The following values are all machine-learning estimates of the named functional's results, rather than calculations or measurements. Some random noise has been added.

The surrogate r2SCAN value of the interface segregation energy for B on the Si sublattice at the plane of contact between ErSi and Si(110) (remark: an idealized interface) is about -1.1 eV.
If surrogate HSE06 is used for the nearest-neighbour pair of the Ru-on-Sn substitution and an interstitial Cr atom in SnO (P4/nmm), the resulting pair stabilization energy (energy saved by combining two neutral defects into a neutral complex) is 2.27 eV.
For interstitial W at the interface that Ge(111) forms with Zr3Si2 (remark: an idealized interface), we find the surrogate r2SCAN dopant segregation energy (positive if the dopant prefers the semiconductor interior to every interface site) to be -2.8 eV.
Applied to a single Se atom replacing O as a nearest neighbour of interstitial Al in rutile TiO2, surrogate HSE06 gives the neutral-state binding energy as -0.60 eV.
In the surrogate r2SCAN description of the Cu(001)/rock salt-type TaN(001) boundary decorated with a sheet density of 1.2e15 N atoms per cm² (remark: not checked against measurements), the work of separation is 1.4 J/m2.
We consider the defect in Ge (Fd-3m) made by adding an interstitial Mo atom to the vacancy-centred In2V cluster, for which the surrogate HSE06 incremental binding energy (separate cluster and interstitial minus the combined complex, all neutral) is 2.0 eV.
Property: segregation energy per atom (most stable interface position minus a position inside the semiconductor); system: Al on a host lattice site at the Pt/Ge(111) interface (remark: an idealized interface); surrogate r2SCAN value: about -1.59 eV.
If surrogate r2SCAN+rVV10 is used for Co(0001) in contact with TiN(110) (rock salt structure) across an interface containing O at a coverage of 1/3 ML (remark: this method has passed no lab check, and failed one on pairs that react), the resulting relaxed work of adhesion is 1.3 J/m².
The surrogate r2SCAN value of the interface segregation energy (lowest-energy interface site minus semiconductor bulk site) for an extra F atom between lattice sites at the junction of amorphous La2O3 and Ge(001) (remark: an idealized interface; a learned potential made the glass) is about -2.31 eV.
For the CuPd(110)-on-rhombohedral perovskite-type LaAlO3(10-14) interface carrying 9.9 atoms of N per square nanometre (remark: this method failed a lab check: a work of adhesion's change between two substrates), we find the surrogate r2SCAN+rVV10 relaxed adhesion energy (work per area to split the interface, minimized over which surface keeps the impurity) to be 0.5 J/m2.
For the dopant segregation energy (positive if the dopant prefers the semiconductor interior to every interface site) for Al on the Si sublattice at an interface site in the Hf5Si3/SiGe(110) stack (remark: an idealized interface), the surrogate r2SCAN value is -0.81 eV.
Note that the surrogate HSE06 pairing energy (isolated neutral defects minus neutral pair, positive if bound) for C at a site normally held by Cu immediately neighbouring the Cu vacancy in Cu2O (Pn-3m) is 1.8 eV.
The surrogate r2SCAN functional places the relaxed work of separation (impurity left on the energetically preferred surface) for a layer of Ni(111) on a substrate of bismite-type Bi2O3(-101) with N at a coverage of 0.42 ML sandwiched between them (remark: not checked against measurements) at 0.48 J/m2.
Applied to the Mn_Ge substitutional defect immediately neighbouring Co at an interstitial site in SiGe, surrogate HSE06 gives the pair binding energy (neutral charge states, negative if unbound) as 1.9 eV.
If surrogate HSE06 is used for a pair of adjacent defects in monolayer MoTe2 comprising a single Y atom replacing Te and an added C atom on top of the layer, the resulting neutral complex binding energy is about 1.98 eV.
